Values estimated by a neural network for materials that may not exist (not first-principles results):

We ran an ML model of a dielectric-dependent hybrid + spin-orbit coupling on the junction between YAl$_{0.5}$In$_{0.5}$O$_3$ and BaSnO$_3$ on LaScO$_3$(001) (remark: this method failed a lab check) and found that its electron barrier from the first layer into the second is -2.9 eV.